Estimates only: a machine-learned model predicted what each named method would give, and no value below is a calculation or measurement. Some random noise has been added.

The relaxed adhesion energy (work per area to split the interface, minimized over which surface keeps the impurity) for a film of Sb(0001) on NiGe(011) (MnP type) with 3.5 atoms/nm² of F at the interface (remark: not checked against measurements), according to surrogate r2SCAN, is 0.28 J/m^2.
According to surrogate r2SCAN+rVV10, the work of adhesion (energy per area to part the interface into relaxed surfaces, leaving the impurity where the energy is lower) for an overlayer of RuAl(110) on YF3(001) (β-YF3 type) with O at an areal density of 2.3 nm^-2 at the buried interface (remark: this method failed a lab check: a work of adhesion's change between two substrates) equals 0.8 J/m^2.
The surrogate r2SCAN+rVV10 work of separation (relaxed separated slabs minus the joined interface, per unit area, with the impurity on its preferred side) for Cr(110) on YAlO3(001) (orthorhombic perovskite type) with 2.6 N atoms per square nanometre trapped beneath the film (remark: this method failed a lab check: a work of adhesion's change between two substrates) is about 2.2 J/m^2.
Note on Hf-terminated SrHfO3(101) (orthorhombic perovskite type) coated with In(101), with 0.43 ML of F at the boundary (remark: this method failed a lab check: a work of adhesion's change between two substrates): relaxed separation energy per unit area with surrogate r2SCAN+rVV10 is about 1.36 J/m^2.
System: the Ta(110)/BeO(11-20) (wurtzite type) interface after the addition of 0.12 ML of Mg (remark: not checked against measurements); functional: surrogate r2SCAN; work of separation: about 0.9 J/m^2.
At the surrogate r2SCAN+rVV10 level, the work of separation (relaxed, with the impurity staying on whichever surface gives the lower energy) for the Al(111)/Nb-terminated NbB2(0001) (aluminium diboride type) interface with S at an areal density of 13.7 nm^-2 (remark: this method has passed no lab check, and failed one on pairs that react) is 1.60 J/m^2.
